Sc3Pd2Zn3 (space group Cmcm) / ML-DFT-r2SCAN / predicted E_gap 0.00 eV
NiAgBi2 (space group P-3m1) / ML-revTPSS / predicted E_gap 0.00 eV